Neural-network predictions for known or invented materials (not simulated directly).

We ran ML-PBE0 on Cu_Al in LaAlO3 (lanthanum aluminum oxide) (space group R-3c, #167) (remark: further charges may be stable) and found that its E(+/0) - E_VBM is 0.6 eV.
When Fe on Mg's site in MgZnS2 (space group Pmc21) is calculated with ML-r²SCAN with HSE06 band edges (remark: further charges may be stable), the E(+/0) - E_VBM is 1.4 eV.
When a Zr3Ni gate on a-Al2O3, with 4.5 O/nm² at the interface is calculated with ML-r²SCAN (remark: a learned potential made the glass; this method failed a lab check), the effective metal work function is 3.6 eV.
We ran ML-r²SCAN on Cd7P10 (cadmium phosphide) (space group Fdd2, #43) (temperature: 300) and found that its Tr(κ_L)/3 of the isotopically pure material at 300 K (BTE, r2SCAN functional) is 1.1 W m-1 K-1.